Estimated by a model fitted to DFT

[ML-HSE06] HfO2 (Pca21), interstitial Cr atoms with charge +1, polar orthorhombic: hopping barrier for long-range diffusion = 2.64 eV
[surrogate HSE06] cubic BAs, Ag_B-Fe_i complex (remark: shallow levels aren't counted): depth of the 0/-1 level below the CBM = 0.52 eV